# Properties predicted by machine learning for possibly hypothetical materials (not calculations)

When RhTe2 on N-terminated diamond(111) is calculated with ML-r²SCAN with HSE06 band edges (remark: this method failed a lab check), the electron barrier is 0.95 eV.